ML-r2SCAN+rVV10 gives Sc<sub>2</sub>O<sub>2</sub>Te (space group Aea2, No. 41) (temperature: 300) a directionally averaged lattice thermal conductivity κ<sub>l</sub> at 300 K for a monoisotopic composition (Peierls–Boltzmann equation, r2SCAN) of 5.9 W m⁻¹ K⁻¹.
ML-r2SCAN+rVV10 gives LaAg5Sb2S7 (space group R-3) (at 300 K) a κ<sub>lat</sub> without phonon-isotope scattering of 0.44 W m⁻¹ K⁻¹.
ML-r2SCAN+rVV10 predicts that SnSeNH (space group C2/m, No. 12) (temperature: 300) has a directionally averaged lattice thermal conductivity κ<sub>l</sub> at 300 K for a monoisotopic composition (Peierls–Boltzmann equation, r2SCAN) of 9.1 W m⁻¹ K⁻¹.
ML-r2SCAN+rVV10 predicts that Sr<sub>2</sub>InGeP (space group P2<sub>1</sub>/m, No. 11) (at 300 K) has a κ<sub>lat</sub> without phonon-isotope scattering of 1.92 W m⁻¹ K⁻¹.
ML-r2SCAN+rVV10 predicts that B2TeS2 (space group P1) (temperature: 300) has a directionally averaged lattice thermal conductivity κ<sub>l</sub> at 300 K for a monoisotopic composition (Peierls–Boltzmann equation, r2SCAN) of 17.6 W m⁻¹ K⁻¹.
ML-DFT (r2SCAN) gives Sr<sub>2</sub>MgTeO<sub>6</sub> (space group C2/m, No. 12) a directionally averaged lattice thermal conductivity κ<sub>l</sub> at 300 K for a monoisotopic composition (Peierls–Boltzmann equation, r2SCAN) of 2.29 W m⁻¹ K⁻¹.
ML-r2SCAN+rVV10 gives ordered Bi<sub>2</sub>Se<sub>0.5</sub>S<sub>2.5</sub> (space group P2<sub>1</sub>/m, No. 11) (temperature: 300) a directionally averaged lattice thermal conductivity κ<sub>l</sub> at 300 K for a monoisotopic composition (Peierls–Boltzmann equation, r2SCAN) of 1.04 W m⁻¹ K⁻¹.
ML-DFT (r2SCAN) gives SrTiGe3O9 (space group P-6c2) (at 300 K) a κ<sub>lat</sub> without phonon-isotope scattering of 2.17 W m⁻¹ K⁻¹.
ML-r2SCAN+U predicts that LiNiCr(PO4)2 (space group Pc) (at 300 K) has a κ<sub>lat</sub> without phonon-isotope scattering of 8.0 W m⁻¹ K⁻¹.
ML-DFT (r2SCAN) gives VO(PO<sub>4</sub>) (space group Cmcm, No. 63) (at 300 K) a κ<sub>lat</sub> without phonon-isotope scattering of 8.1 W m⁻¹ K⁻¹.
ML-DFT (r2SCAN) predicts that α-KYW<sub>2</sub>O<sub>8</sub> (at 300 K) has a κ<sub>lat</sub> without phonon-isotope scattering of 2.75 W m⁻¹ K⁻¹.
ML-DFT (r2SCAN) gives Ba<sub>6</sub>SnNb<sub>4</sub>O<sub>18</sub> (space group R-3m, No. 166) a directionally averaged lattice thermal conductivity κ<sub>l</sub> at 300 K for a monoisotopic composition (Peierls–Boltzmann equation, r2SCAN) of 3.09 W m⁻¹ K⁻¹.
ML-r2SCAN+rVV10 gives Cs<sub>3</sub>Nd<sub>4</sub>InTe<sub>8</sub> (space group R-3m, No. 166) (temperature: 300) a directionally averaged lattice thermal conductivity κ<sub>l</sub> at 300 K for a monoisotopic composition (Peierls–Boltzmann equation, r2SCAN) of 0.95 W m⁻¹ K⁻¹.
ML-DFT (r2SCAN) gives Ce2La2O7 (space group Fd-3m) (at 300 K) a κ<sub>lat</sub> without phonon-isotope scattering of 3.7 W m⁻¹ K⁻¹.
ML-DFT (r2SCAN) gives MnHgS<sub>2</sub> (space group Cm, No. 8) (at 300 K) a κ<sub>lat</sub> without phonon-isotope scattering of 1.04 W m⁻¹ K⁻¹.
ML-DFT (r2SCAN) gives Ba<sub>2</sub>GeO<sub>4</sub> (space group I4/mmm, No. 139) a directionally averaged lattice thermal conductivity κ<sub>l</sub> at 300 K for a monoisotopic composition (Peierls–Boltzmann equation, r2SCAN) of 6.5 W m⁻¹ K⁻¹.
ML-DFT (r2SCAN) predicts that Na<sub>10</sub>Cd<sub>5</sub>Si<sub>3</sub>Te<sub>4</sub>Se<sub>12</sub> (space group R3, No. 146) (at 300 K) has a κ<sub>lat</sub> without phonon-isotope scattering of 0.40 W m⁻¹ K⁻¹.
ML-DFT (r2SCAN) predicts that La<sub>2</sub>GaBi<sub>6</sub>Sb<sub>3</sub>O<sub>21</sub> (space group Imma, No. 74) (temperature: 300) has a directionally averaged lattice thermal conductivity κ<sub>l</sub> at 300 K for a monoisotopic composition (Peierls–Boltzmann equation, r2SCAN) of 1.35 W m⁻¹ K⁻¹.
ML-DFT (r2SCAN) predicts that Mg<sub>16</sub>OS<sub>15</sub> (space group I-43m, No. 217) (at 300 K) has a κ<sub>lat</sub> without phonon-isotope scattering of 14.8 W m⁻¹ K⁻¹.
ML-DFT (r2SCAN) predicts that AgSeO3 (space group C2/m) has a directionally averaged lattice thermal conductivity κ<sub>l</sub> at 300 K for a monoisotopic composition (Peierls–Boltzmann equation, r2SCAN) of 1.34 W m⁻¹ K⁻¹.
ML-DFT (r2SCAN) gives As<sub>4</sub>Sb<sub>2</sub>O<sub>9</sub> (space group Pbam, No. 55) a directionally averaged lattice thermal conductivity κ<sub>l</sub> at 300 K for a monoisotopic composition (Peierls–Boltzmann equation, r2SCAN) of 1.19 W m⁻¹ K⁻¹.
ML-DFT (r2SCAN) gives CoBO<sub>3</sub> (space group C2/c, No. 15) a directionally averaged lattice thermal conductivity κ<sub>l</sub> at 300 K for a monoisotopic composition (Peierls–Boltzmann equation, r2SCAN) of 67 W m⁻¹ K⁻¹.
ML-DFT (r2SCAN) gives Y3BiO6 (space group Pca21) (at 300 K) a κ<sub>lat</sub> without phonon-isotope scattering of 2.72 W m⁻¹ K⁻¹.
ML-r2SCAN+U predicts that Mn<sub>4</sub>Cu<sub>3</sub>B<sub>2</sub>O<sub>12</sub> (space group Pbam, No. 55) (at 300 K) has a κ<sub>lat</sub> without phonon-isotope scattering of 4.6 W m⁻¹ K⁻¹.